# Values estimated by a neural network for known or invented materials

ML-hybrid DFT (HSE06) run on Sc2Al10Zn2B2C9 (space group I222) finished: estimated band gap = 0.06 eV
ML-hybrid DFT (HSE06) run on Bi4Sb3As3O15 (space group P-1) finished: estimated band gap = 3.63 eV